Estimates, from a fitted model

Columns: ML-estimated microhardness [GPa]; ML-estimated formation enthalpy [eV/atom]
La5Ga2Cd | 2.2 -0.44
TmNi3Si2 | 8 -0.75
Zr5Be2Sn | 7.4 -0.40
SrNdAgS3 | 2.3 -1.84
Gd4Mg3Pb2 | 1.9 -0.52
Ca3Si20 | 8.0 -0.15
GaNb2Mn2 | 8 -0.25
Na3Sc2Br6Cl3 | 0.9 -2.02
SbHN2 | 4.1 0.24
ordered TiGe0.5Si0.5 | 11 -0.71
Zr2NbSn | 5.1 -0.46
K6CrP4 | 1.7 -0.54
RhC2 | 18 0.32
In2Ni | 3.4 -0.20
I2O7 | 3.0 -0.14
MnFeCu | 3.3 0.03
LaO6 | 2.6 -1.20
Ti3Si | 12 -0.52
Na2Ga8O13 | 7.0 -2.23
Y(AuO)3 | 3.5 -1.36
SrNdZnS3 | 3.0 -1.98
BaAgB3Te6 | 2.4 -0.29
GaCuSO | 4.5 -1.14
AuW3 | 7.6 0.19
Fm-3m Ti0.79Ta0.21C | 31 -0.96
YbBi2Ru2 | 2.9 -0.28
Hf3Si | 11 -0.60
rubidium hexaboride | 24 -0.13
Sr2MgCo3AsP3 | 5.8 -0.83
Ta0.98Re0.02 | 1.6 -0.04
Sn3Sb4 | 1.0 -0.06
TbSmNb | 1.4 0.00